Machine-learning estimates, not calculations

Formula  Functional  Remark  Result
Hf(0001) on YTaO4(−111) (M′-fergusonite structure)  surrogate r2SCAN+rVV10  this method failed a lab check: a work of adhesion's change between two substrates  work of interfacial separation per unit area 2.07 J/m^2
Au (111) on a LaInO3 (100) substrate  surrogate r2SCAN+rVV10  this method failed a lab check: a work of adhesion's change between two substrates  work of interfacial separation per unit area 0.94 J/m^2
CrB-type TaB (010) deposited on monoclinic Ni3Sn4 (100)  surrogate r2SCAN+rVV10  -  interface separation energy 4.5 J/m^2
Pnma ZrGe(010) on C2/c Cu6Sn5(001)  surrogate r2SCAN+rVV10  -  interface separation energy 2.31 J/m^2
Fm-3m HfN(100) on P-3m1 MgBe2N2(10-11)  surrogate r2SCAN+rVV10  this method failed a lab check: work of separation  interface separation energy 0.78 J/m^2
MAX-phase Ti2AlN (0001) deposited on hexagonal WN (0001)  surrogate r2SCAN+rVV10  -  interface separation energy 7.68 J/m^2
monoclinic ZrS3 (001) deposited on cubic MgRh2O4 (110)  surrogate r2SCAN+rVV10  -  interface separation energy 0.94 J/m^2
CoAl(110) on Li2O(111) (antifluorite structure)  surrogate r2SCAN+rVV10  this method failed a lab check: a work of adhesion's change between two substrates  work of interfacial separation per unit area 0.62 J/m^2
I4/mcm Hf2Ge(211) on P63/mmc Tm(0001)  surrogate r2SCAN+rVV10  -  interface separation energy 2.87 J/m^2
P6/mmm ScB2(11-20) on Im-3m Mo(111)  surrogate r2SCAN+rVV10  -  interface separation energy 4.16 J/m^2
monoclinic Pt6Si5 (001) deposited on tetragonal NbO2 (100)  surrogate r2SCAN+rVV10  this method failed a lab check: work of separation  interface separation energy 1.61 J/m^2
tetragonal Pt3Ge (211) deposited on tetragonal Ca3BN3 (110)  surrogate r2SCAN+rVV10  this method failed a lab check: work of separation  interface separation energy 1.84 J/m^2
Na (110) on a MoO2 (010) substrate  surrogate r2SCAN+rVV10  this method has passed no lab check, and failed one on pairs that react  work of interfacial separation per unit area 1.6 J/m^2
rutile IrO2 (101) deposited on hexagonal La10Si8O3 (10-10)  surrogate r2SCAN+rVV10  -  interface separation energy 3.6 J/m^2
tetragonal NbTe4 (100) deposited on wurtz-stannite AgCd2GaS4 (110)  surrogate r2SCAN+rVV10  this method failed a lab check: work of separation  interface separation energy 0.34 J/m^2
CrB-type TaB (010) deposited on rhombohedral Ni3C (10-14)  surrogate r2SCAN+rVV10  -  interface separation energy 5.74 J/m^2